In place of calculations or measurements, all entries below give a machine-learned model's estimate of what the named method would yield. Some random noise has been added.

The short answer is that the ML-HSE06 neutral-pair binding energy for a complex of an extra Pt atom between lattice sites and Au substituting for Ge at nearest-neighbour separation in SiGe, ordered as zinc blende (the real alloy is random) is 0.95 eV.
ML-HSE06 | Ta substituting for Ge directly beside interstitial Al in SiGe | pair binding strength (energy by which the neutral pair lies below its separate neutral constituents) | 1.83 eV
Based on ML-HSE06, the pair binding energy for interstitial Nb and the Pt-on-Ge substitution in adjacent positions in the SiGe lattice (remark: all defects neutral) is estimated at 1.6 eV.
Note that the ML-HSE06 complex binding energy (sum of the two neutral formation energies minus that of the neutral pair) for a single N interstitial and a single Cu atom replacing Si on neighbouring sites in SiGe (F-43m) is 1.1 eV.
Within ML-HSE06, the pair stabilization energy (energy saved by combining two neutral defects into a neutral complex) for Ge (Fd-3m) with one Mo atom in an interstitial position sitting right next to a single vanadium interstitial comes to 1.7 eV.
Method: ML-HSE06; property: capture energy (drop in energy on adding one neutral interstitial to the neutral cluster); structure: interstitial Ta trapped by the vacancy-dopant cluster TeV in Si; value: 3.52 eV.
The neutral-interstitial binding energy obtained with ML-HSE06 for the O_i defect held at a vacancy decorated with three Sn on adjacent substitutional sites in Si (Fd-3m) is 1.1 eV.
What does ML-HSE06 give for the pairing energy (isolated neutral defects minus neutral pair, positive if bound) of a pair of adjacent defects in SiGe, ordered as zinc blende (the real alloy is random) comprising Mn substituting for Ge and a single Y atom replacing Si? 2.3 eV.
The ML-HSE06 result for the neutral complex binding energy of a defect pair in SiGe with interstitial Ru next to the F_Ge substitutional defect is about 2.62 eV.
Based on ML-HSE06, the capture energy (drop in energy on adding one neutral interstitial to the neutral cluster) for the defect in germanium made by adding the W interstitial to a vacant site bordered by four Se in substitutional positions is estimated at 1.4 eV.
